A fitted model's guesses (not first-principles results).

Pnna GeAsSe(001) on I-42m Ag2HgTiS4(103) was studied in ML-r²SCAN+rVV10 (remark: this method failed a lab check), where its work of separation (WoS) equals 0.31 J m⁻².
Within ML-r²SCAN+rVV10, GeAsSe(001) on a CuGaSe$_2$(110) substrate (remark: this method failed a lab check) is found to have a work of separation (WoS) of 0.25 J m⁻².
Within ML-r²SCAN+rVV10, HfSiO$_4$(101) on a Ba$_3$In$_2$O$_6$(001) substrate (remark: this method failed a lab check) is found to have a work of separation (WoS) of 1.78 J m⁻².
4H SiC(10-10) on Pm-3m KMnF3(111), fit 2 was studied in ML-r²SCAN+rVV10 (remark: this method failed a lab check), where its work of separation (WoS) equals 1.76 J m⁻².